Estimates for ideal, clean interfaces

At the ML-predicted r2SCAN+rVV10 level, a film of cubic NbO (100) on cubic TaRuSb (110) (remark: this method failed a lab check: work of separation) shows a work of separation of 3.26 J/m^2.
At the ML-predicted r2SCAN+rVV10 level, P4/mmm TiAlN2(001) [rock salt (100)] on Cmcm Sr3Sn2O7(100) (remark: this method failed a lab check: work of separation) shows a work of separation of 1.9 J/m^2.
At the ML-predicted r2SCAN+rVV10 level, Im-3m Ta(100) on C2/m In2Ge2O7(010) (remark: this method failed a lab check: work of separation) shows a work of separation of 3.11 J/m^2.
At the ML-predicted r2SCAN+rVV10 level, a film of cubic Au (110) on hexagonal MoTe₂ (0001) (remark: this method failed a lab check: work of separation) shows a work of separation of 0.91 J/m^2.
According to ML-predicted r2SCAN+rVV10, a film of cubic Mo₃Ge (100) on trigonal NiTe₂ (0001) has a work of separation of 2.48 J/m^2.
According to ML-predicted r2SCAN+rVV10, the CuZn (110)–CaZrO₃ (001) (orthorhombic perovskite type) interface (remark: this method failed a lab check: a work of adhesion's change between two substrates) has a work of separation of 0.99 J/m^2.
At the ML-predicted r2SCAN+rVV10 level, a film of cubic Ti₃InN (100) on rhombohedral KYS₂ (101̄4) (remark: this method failed a lab check: work of separation) shows a work of separation of 1.29 J/m^2.
According to ML-predicted r2SCAN+rVV10, P6322 Ni3N(10-11) on P63/mmc Zn(0001) has a work of separation of 3.65 J/m^2.
At the ML-predicted r2SCAN+rVV10 level, P6/mmm VB2(10-11) on Fm-3m Fe3Si(100) shows a work of separation of 4.37 J/m^2.
At the ML-predicted r2SCAN+rVV10 level, a film of cubic RbMnF₃ (100) on cubic ZnCr₂O₄ (100) shows a work of separation of 1.44 J/m^2.
According to ML-predicted r2SCAN+rVV10, a film of orthorhombic CrB (111) on hexagonal WB₂ (0001) has a work of separation of 5.93 J/m^2.
At the ML-predicted r2SCAN+rVV10 level, a film of tetragonal Hf₃Ge₂ (110) on rhombohedral RbDyO₂ (101̄4) (remark: this method failed a lab check: work of separation) shows a work of separation of 1.7 J/m^2.
According to ML-predicted r2SCAN+rVV10, a film of hexagonal AlTi₄N₃ (0001) on monoclinic ZrTe₃ (001) has a work of separation of 2.38 J/m^2.
According to ML-predicted r2SCAN+rVV10, a film of orthorhombic YFeO₃ (100) on cubic Ca₂Nb₂O₇ (110) has a work of separation of 1.18 J/m^2.
According to ML-predicted r2SCAN+rVV10, a film of cubic ScN (100) on orthorhombic ZnSiN₂ (010) has a work of separation of 1.37 J/m^2.
At the ML-predicted r2SCAN+rVV10 level, a film of orthorhombic Cu₃Al (021) on cubic LaMg₂ (111) shows a work of separation of 2.34 J/m^2.
At the ML-predicted r2SCAN+rVV10 level, P6/mmm ThIr5(0001) on I4/mmm Y2BiO2(001) shows a work of separation of 3.63 J/m^2.
According to ML-predicted r2SCAN+rVV10, a film of cubic LaZn (110) on cubic Nb₃Ge (100) has a work of separation of 2.71 J/m^2.
At the ML-predicted r2SCAN+rVV10 level, a film of hexagonal TlInS₂ (0001) on hexagonal WSe₂ (0001) shows a work of separation of 0.22 J/m^2.
According to ML-predicted r2SCAN+rVV10, a film of orthorhombic GeAsSe (001) on tetragonal Ba₂OTe (001) has a work of separation of 0.37 J/m^2.
According to ML-predicted r2SCAN+rVV10, P63/mmc Pt2B(0001) on Pm-3n W(110) has a work of separation of 4.95 J/m^2.
At the ML-predicted r2SCAN+rVV10 level, a film of tetragonal TiGa₃ (112) on monoclinic MoO₂ (101̄) shows a work of separation of 1.94 J/m^2.
At the ML-predicted r2SCAN+rVV10 level, a film of cubic Yb (110) on orthorhombic Cu₃Sn (100) shows a work of separation of 2.05 J/m^2.
At the ML-predicted r2SCAN+rVV10 level, Fm-3m Ir(100) on Fm-3m CoO(100) (remark: this method failed a lab check: work of separation) shows a work of separation of 1.67 J/m^2.
According to ML-predicted r2SCAN+rVV10, F-43m GaAs(110) on P21/m Bi2In4S9(001) has a work of separation of 0.97 J/m^2.
According to ML-predicted r2SCAN+rVV10, a film of hexagonal NbN (101̄0) on rhombohedral Bi₂Te₃ (0001) (remark: this method failed a lab check: work of separation) has a work of separation of 0.34 J/m^2.
At the ML-predicted r2SCAN+rVV10 level, a film of tetragonal Hf₂Si (101) on hexagonal MoP (0001) shows a work of separation of 4.34 J/m^2.
According to ML-predicted r2SCAN+rVV10, a film of rhombohedral RbLuO₂ (0001) on orthorhombic SiSe₂ (100) has a work of separation of 0.18 J/m^2.
According to ML-predicted r2SCAN+rVV10, a film of trigonal IrGe₄ (0001) on hexagonal MgB₂ (0001) has a work of separation of 3.27 J/m^2.
At the ML-predicted r2SCAN+rVV10 level, Pb(111) on IrSi(011) (MnP structure) (remark: this method has passed no lab check, and failed one on pairs that react) shows a work of separation of 1.53 J/m^2.
At the ML-predicted r2SCAN+rVV10 level, a film of cubic BaO (100) on trigonal Er₂O₂Se (0001) shows a work of separation of 0.56 J/m^2.
According to ML-predicted r2SCAN+rVV10, a film of cubic Ta (100) on trigonal SiTe₂ (011̄1) has a work of separation of 3.68 J/m^2.